{"formula": "RbIrF5", "sg": "C2/c, #15", "xc": "ML-hybrid DFT (HSE06)", "predicted band gap [eV]": 2.44}
{"formula": "Ag2CdSnS4", "sg": "Pm, #6", "xc": "ML-hybrid DFT (HSE06)", "predicted band gap [eV]": 0.37}
{"formula": "Ti3Ni4As4", "sg": "I-42m, #121", "xc": "ML-hybrid DFT (HSE06)", "predicted band gap [eV]": 1.18}
{"formula": "TlGaSe2 (thallium gallium selenide)", "sg": "C2/c, #15", "xc": "ML-DD-RSH-CAM with spin-orbit coupling", "predicted band gap [eV]": 1.88}
{"formula": "ScBi2", "sg": "Pa-3, #205", "xc": "ML-HSE06 with spin-orbit coupling", "predicted band gap [eV]": 0.00}
{"formula": "ScGa3N4", "sg": "Cmmm, #65", "xc": "an ML model of an optimally tuned hybrid", "predicted band gap [eV]": 2.21}
{"formula": "Ba4(SH)2Se", "sg": "I4/mmm, #139", "xc": "ML-hybrid DFT (HSE06)", "predicted band gap [eV]": 2.93}
{"formula": "RaZnAm2S5", "sg": "I4/mcm, #140", "xc": "ML-hybrid DFT (HSE06)", "predicted band gap [eV]": 1.05}